About these data: all values are estimated by a machine-learned model of the named method and are neither calculated nor measured. Some random noise has been added.

In ML-estimated HSE06, the stepwise interstitial binding energy associated with a single Ni interstitial attached to the vacancy-dopant cluster SV in Ge (remark: all defects neutral) is 3.1 eV.
The value we adopt for the ML-estimated HSE06 pair binding energy of a defect pair in Ge with substitutional W on the Ge site next to substitutional Ag on the Ge site (remark: all defects neutral) is about 0.7 eV.
Next is Ru at an interstitial site with Cd at a site normally held by Ge as its nearest neighbour in SiGe, ordered as zinc blende (the real alloy is random) (remark: all defects neutral), where ML-estimated HSE06 puts the binding energy at 1.74 eV.
This section concerns substitutional Y on the Ge site with Pd substituting for Ge as its nearest neighbour in SiGe (F-43m), whose binding energy (drop in energy from two distant neutral defects to one neutral pair) in ML-estimated HSE06 is 1.13 eV.
Checked the ML-estimated HSE06 complex binding energy (sum of the two neutral formation energies minus that of the neutral pair) for the nearest-neighbour configuration of substitutional Sr on the Si site and Sr on a host lattice site in silicon and got 2.1 eV.
